Estimates, from a fitted model

Datasheet — Zn0.77Fe0.23Se
ML-estimated bulk modulus ........ 60 gigapascals